Estimates, from a fitted model

For each compound: ML-estimated total thermal conductivity [W/(m K)]; ML-estimated rigidity modulus [GPa]; ML-estimated volume per atom V₀ [Å³]
CsYIr3O8 3.59 58 13.20
Cu3AsS3.98Se0.02 2.86 31.9 18.43
GeHg4Se6 0.58 16.0 26.4
Rb2PbBr4 0.443 6.5 38.6
Sc5Yb3S12 (space group Ia-3d) 2.16 36.5 21.2
Mg8Sn3C 4.14 41.2 22.5
LaSiSO 3.33 38.7 19.77
RbI3Ag2 0.164 5.1 37.7